Crystal, Space group, Method, Effective electron mass in the c direction [m0]
RbYSiS4, P21, ML-r²SCAN, 3